crystal; symmetry; method; 550 nm reflectance [%]
hexagonal ScPt2Ge; No. 189; ML-r2SCAN; 47.6
rhombohedral Sr7Ca3Ga2Fe; No. 146; ML-r2SCAN; 56.3
Sc3HfCu2; P4/mmm; ML-r2SCAN; 47.3
orthorhombic Rh2Si; No. 62; ML-r2SCAN; 56.4